These calculated values have been blurred a little, so none is exact

| formula | symmetry | case | functional | result |
|---|---|---|---|---|
| HZO | Pc, #7 | titanium–magnesium defect pair (Ti_Hf–Mg_Hf), an ordered alloy | approximate HSE06 | binding energy Eb (energy released on pairing) for Mg_Hf⁻² + Ti_Hf⁻¹ → (Mg_Hf–Ti_Hf)⁻³ -0.38 eV |
| diamond cubic silicon | Fd-3m, #227 | hydrogen–phosphorus defect pair (H_i–P_Si) | approximate HSE06 | binding energy Eb (energy released on pairing) for neutral defects 1.18 eV |
| zincblende indium phosphide | F-43m, #216 | hydrogen–magnesium defect pair (H_i–Mg_In) | approximate HSE06 | binding energy Eb (energy released on pairing) for Fermi energy at the valence band edge 0.48 eV |
| α-alumina | - | silicon–calcium defect pair (Si_Al–Ca_Al) | approximate HSE06 | binding energy Eb (energy released on pairing) for neutral defects 7.53 eV |